At the ML-r2SCAN level, ScAl11Zn2GaCo8Ni in P21/m shows a λ at the reflectance dip of 455 nm. At the ML-r2SCAN level, MnRuNbO6 in Pmm2 (at 300 K) shows a phonon thermal diffusivity D$_{ph}$ of 2.17 mm²/s. According to ML-r2SCAN, BaSrNbSbN2O4 in Pc has a maximum thickness-shear electromechanical coupling coefficient k² of 4.3 %. At the ML-r2SCAN+rVV10 level, Fm-3m VN(100) on I4/mmm TiAl3(001) shows a shortest interatomic distance across the interface of 2.00 angstrom.